A fitted model's guesses (not first-principles results).

[ML-r2SCAN+rVV10] Ir(111)/SrF2(110): equilibrium interface separation deq = 2.4 Å
[ML-r2SCAN+rVV10] AgMg(110) on TiC(001) (rock salt structure): equilibrium interface separation deq = 2.3 Å
[ML-r2SCAN+rVV10] Al3Sc(111)/bixbyite-type In2O3(110): equilibrium interface separation deq = 1.5 Å
[ML-r2SCAN+rVV10] Pt3Sn(111)/NaF(110): equilibrium interface separation deq = 2.5 Å
[ML-r2SCAN+rVV10] Sc(0001) on MgWO4(010) (wolframite structure): equilibrium interface separation deq = 1.3 Å
[ML-r2SCAN+rVV10] Al3Sc(111) on N-ended TaN(0001) (tungsten carbide structure): equilibrium interface separation deq = 1.4 Å
[ML-r2SCAN+rVV10] Pb(001) on TaN(001) (rock salt structure): equilibrium interface separation deq = 2.7 Å
[ML-r2SCAN+rVV10] Pd(111)/TiC(110): equilibrium interface separation deq = 1.7 Å
[ML-r2SCAN+rVV10] Zn(0001)/B-ended TiB2(0001): equilibrium interface separation deq = 2.1 Å
[ML-r2SCAN+rVV10] Cd(0001) on N-ended Ti3AlN(111) (antiperovskite structure): equilibrium interface separation deq = 1.9 Å
[ML-r2SCAN+rVV10] Cd(0001)/K-ended KMgF3(001): equilibrium interface separation deq = 3.2 Å
[ML-r2SCAN+rVV10] RuAl(110)/SrMoO4(112): equilibrium interface separation deq = 1.4 Å
[ML-r2SCAN+rVV10] Mo(110)/YAlO3(010): equilibrium interface separation deq = 1.8 Å
[ML-r2SCAN+rVV10] NiAl(110) on Nb-ended NbB2(0001) (aluminium diboride structure): equilibrium interface separation deq = 2.2 Å
[ML-r2SCAN+rVV10] Sb(0001)/NbSi2(0001): equilibrium interface separation deq = 2.5 Å
[ML-r2SCAN+rVV10] Au(111)/Y2O3(110): equilibrium interface separation deq = 2.4 Å
[ML-r2SCAN+rVV10] Pt3Sn(111) on VN(110) (rock salt structure): equilibrium interface separation deq = 2.1 Å
[ML-r2SCAN+rVV10] Na(110) on CeO2(110) (fluorite structure): equilibrium interface separation deq = 1.7 Å
[ML-r2SCAN+rVV10] La(111)/ThO2(111): equilibrium interface separation deq = 2.3 Å
[ML-r2SCAN+rVV10] Tl(0001)/NaTaO3(010): equilibrium interface separation deq = 2.5 Å
[ML-r2SCAN+rVV10] Be(0001) on N-ended TaN(10−12) (tungsten carbide structure): equilibrium interface separation deq = 1.2 Å
[ML-r2SCAN+rVV10] Pb(111)/rutile-type GeO2(101): equilibrium interface separation deq = 2.2 Å
[ML-r2SCAN+rVV10] Ti(0001)/Ta-ended Ta2N(10−11): equilibrium interface separation deq = 1.5 Å